A fitted model's guesses for real and hypothetical materials (not first-principles results)

When a sulfur substitutional on arsenic (SAs) in orthorhombic As$_{6}$Cd$_{3}$Si in Pnn2 is calculated with ML-r2SCAN+rVV10 with HSE06 band edges (remark: further charges may be stable), the ε(0/1-) − E$_{v}$ is 1.1 eV.
We ran ML-r²SCAN on monoclinic F$_{9}$HfRb$_{2}$Tl in C2/c and found that its total (electronic + ionic) dielectric constant is 8.